Surrogate-model predictions

{"formula": "monoclinic HfO2", "sg": "#14", "case": "defect pair of a sodium atom occupying a hafnium lattice site and a carbon atom occupying an oxygen lattice site", "xc": "surrogate HSE06 hybrid DFT", "remark": "shallow levels aren't counted", "transition level ε(0/1+) measured from the VBM [eV]": 3.35}
{"formula": "bixbyite In2O3", "case": "defect pair of a fluorine interstitial defect and a sulfur atom occupying an oxygen lattice site", "xc": "ML-estimated HSE06 hybrid DFT", "remark": "shallow levels aren't counted", "transition level ε(1+/3+) measured from the VBM [eV]": 1.04}
{"formula": "theta-Al2O3", "sg": "#12", "case": "defect pair of a vanadium interstitial defect and a molybdenum atom occupying an aluminum lattice site", "xc": "surrogate HSE06 hybrid DFT", "pairing energy (positive = bound) for Mo_Al^{0} + vanadium_i^{1+} → (Mo_Al-vanadium_i)^{1+} [eV]": 0.89}
{"formula": "zinc blende Si0.5Ge0.5", "case": "defect pair of a sodium interstitial defect and a selenium atom occupying a silicon lattice site, atomically ordered alloy", "xc": "estimated HSE06 hybrid DFT", "pairing energy (positive = bound) for neutral pair from neutral constituents [eV]": 0.46}
{"formula": "monoclinic ZrO2", "case": "defect pair of a phosphorus atom occupying a zirconium lattice site and a gallium atom occupying an oxygen lattice site", "xc": "ML-HSE06 hybrid DFT", "remark": "shallow levels aren't counted", "transition level ε(2+/4+) measured from the VBM [eV]": 2.5}
{"formula": "zinc blende BAs", "case": "defect pair of a hydrogen interstitial defect and a sulfur atom occupying an arsenic lattice site", "xc": "surrogate HSE06 hybrid DFT", "pairing energy (positive = bound) for S_As^{1+} + H_i^{1-} → (S_As-H_i)^{0} [eV]": 1.44}
{"formula": "rutile SnO2", "sg": "#136", "case": "defect pair of a magnesium atom occupying a tin lattice site and a cadmium atom occupying a tin lattice site", "xc": "surrogate HSE06 hybrid DFT", "remark": "shallow levels aren't counted", "transition level ε(1-/0) measured from the VBM [eV]": 1.01}
{"formula": "4H-SiC", "case": "defect pair of a sodium interstitial defect and a germanium atom occupying a silicon lattice site", "xc": "ML-estimated HSE06 hybrid DFT", "pairing energy (positive = bound) for Ge_Si^{0} + Na_i^{1+} → (Ge_Si-Na_i)^{1+} [eV]": 0.09}
{"formula": "tetragonal TiSrO3", "case": "defect pair of a hydrogen interstitial defect and a hydrogen interstitial defect", "xc": "ML-estimated HSE06 hybrid DFT", "pairing energy (positive = bound) for H_i^{1+} + H_i^{1+} → (H_i-H_i)^{2+} [eV]": -0.05}
{"formula": "Ge", "sg": "#227", "case": "manganese interstitial migration, diamond-cubic, charge state +1", "xc": "ML-predicted r2SCAN meta-GGA", "migration barrier [eV]": 0.38}
{"formula": "beta-Ga2O3", "sg": "C2/m", "case": "Ba on Ga's site next to Sr on Ga's site", "xc": "surrogate HSE06 hybrid DFT", "pairing energy (positive = bound) for neutral pair from neutral constituents [eV]": 1.11}
{"formula": "C", "sg": "Fd-3m", "case": "As on C's site next to interstitial Na", "xc": "ML-HSE06 hybrid DFT", "pairing energy (positive = bound) for As_C^{1+} + Na_i^{1+} → (As_C-Na_i)^{2+} [eV]": -1.29}
{"formula": "GaAs", "sg": "#216", "case": "migration of the Re_Ga–Vac_Ga pair, zinc-blende, charge state +1", "xc": "ML-estimated r2SCAN meta-GGA", "migration barrier [eV]": 2.41}
{"formula": "β-Si3N4", "case": "defect pair of a beryllium atom occupying a silicon lattice site and a boron atom occupying a silicon lattice site", "xc": "ML-predicted HSE06 hybrid DFT", "pairing energy (positive = bound) for Fermi level at the conduction band minimum [eV]": -1.24}
{"formula": "WSe2", "sg": "P63/mmc", "case": "Si migration by the interstitial mechanism, bulk 2H, charge +2", "xc": "surrogate HSE06 hybrid DFT", "migration barrier [eV]": 1.26}
{"formula": "α-quartz SiO2", "case": "defect pair of a potassium interstitial defect and a rhenium atom occupying a silicon lattice site", "xc": "ML-estimated HSE06 hybrid DFT", "pairing energy (positive = bound) for neutral pair from neutral constituents [eV]": 2.99}
{"formula": "ZnO", "sg": "#186", "case": "boron interstitial migration, wurtzite, charge state -1", "xc": "ML-estimated HSE06 hybrid DFT", "migration barrier [eV]": 1.47}
{"formula": "tetragonal GeO2", "case": "defect pair of an antimony atom occupying a germanium lattice site and a niobium atom occupying a germanium lattice site", "xc": "ML-predicted HSE06 hybrid DFT", "remark": "shallow levels aren't counted", "transition level ε(0/1+) measured from the VBM [eV]": 3.73}
{"formula": "ordered Hf0.5Zr0.5O2", "sg": "#7", "case": "defect pair of a sodium interstitial defect and a bromine atom occupying an oxygen lattice site, atomically ordered alloy", "xc": "ML-HSE06 hybrid DFT", "pairing energy (positive = bound) for Br_O^{1-} + Na_i^{1-} → (Br_O-Na_i)^{2-} [eV]": 0.54}
{"formula": "2H-MoS2", "sg": "P63/mmc", "case": "Cu on Mo's site next to F on S's site", "xc": "ML-HSE06 hybrid DFT", "pairing energy (positive = bound) for Cu_Mo^{2-} + F_S^{0} → (Cu_Mo-F_S)^{2-} [eV]": 1.61}
{"formula": "romarchite (SnO)", "case": "defect pair of an iron interstitial defect and an indium atom occupying a tin lattice site", "xc": "ML-estimated HSE06 hybrid DFT", "pairing energy (positive = bound) for In_Sn^{1-} + Fe_i^{2+} → (In_Sn-Fe_i)^{1+} [eV]": 0.69}
{"formula": "wurtzite AlN", "sg": "#186", "case": "defect pair of a chromium interstitial defect and an antimony atom occupying an aluminum lattice site", "xc": "ML-estimated HSE06 hybrid DFT", "pairing energy (positive = bound) for Sb_Al^{0} + Cr_i^{0} → (Sb_Al-Cr_i)^{0} [eV]": 1.11}
{"formula": "cubic Sc2O3", "case": "defect pair of a titanium atom occupying a scandium lattice site and a magnesium atom occupying a scandium lattice site", "xc": "ML-predicted HSE06 hybrid DFT", "remark": "shallow levels aren't counted", "transition level ε(0/1+) measured from the VBM [eV]": 0.49}
{"formula": "h-BN", "sg": "P63/mmc", "case": "K on B's site next to interstitial vanadium (V, which isn't a vacancy)", "xc": "ML-estimated HSE06 hybrid DFT", "pairing energy (positive = bound) for K_B^{0} + vanadium_i^{2+} → (K_B-vanadium_i)^{2+} [eV]": 2.48}
{"formula": "zinc blende CdTe", "sg": "#216", "case": "defect pair of a nitrogen interstitial defect and a sodium atom occupying a cadmium lattice site", "xc": "estimated HSE06 hybrid DFT", "pairing energy (positive = bound) for neutral pair from neutral constituents [eV]": 1.15}
{"formula": "zinc-blende InP", "sg": "F-43m", "case": "Ga on P's site next to N on P's site", "xc": "ML-estimated HSE06 hybrid DFT", "pairing energy (positive = bound) for Fermi level at the valence band maximum [eV]": 0.36}
{"formula": "wurtzite GaN", "case": "defect pair of a carbon interstitial defect and a fluorine atom occupying a nitrogen lattice site", "xc": "estimated HSE06 hybrid DFT", "pairing energy (positive = bound) for F_N^{1+} + C_i^{0} → (F_N-C_i)^{1+} [eV]": 2.34}
{"formula": "c-Si", "case": "defect pair of a manganese interstitial defect and a substitutional palladium impurity", "xc": "ML-HSE06 hybrid DFT", "remark": "shallow levels aren't counted", "transition level ε(1-/0) measured down from the CBM [eV]": 0.15}
{"formula": "cubic ZnTe", "case": "defect pair of a molybdenum atom occupying a zinc lattice site and a boron atom occupying a zinc lattice site", "xc": "ML-predicted HSE06 hybrid DFT", "pairing energy (positive = bound) for B_Zn^{1+} + Mo_Zn^{1-} → (B_Zn-Mo_Zn)^{0} [eV]": 0.48}
{"formula": "ZnGaInO4", "sg": "#10", "case": "defect pair of a cadmium atom occupying an indium lattice site and an aluminum atom occupying a zinc lattice site, atomically ordered alloy", "xc": "estimated HSE06 hybrid DFT", "pairing energy (positive = bound) for Al_Zn^{1+} + Cd_In^{0} → (Al_Zn-Cd_In)^{1+} [eV]": 0.1}
{"formula": "2H-WS2", "sg": "P63/mmc", "case": "Sr on W's site next to interstitial F", "xc": "surrogate HSE06 hybrid DFT", "pairing energy (positive = bound) for Fermi level in the middle of the gap [eV]": 0.52}
{"formula": "zircon-type ZrSiO4", "case": "defect pair of a magnesium atom occupying a silicon lattice site and a barium atom occupying a zirconium lattice site", "xc": "estimated HSE06 hybrid DFT", "remark": "shallow levels aren't counted", "transition level ε(3-/2-) measured from the VBM [eV]": 2.56}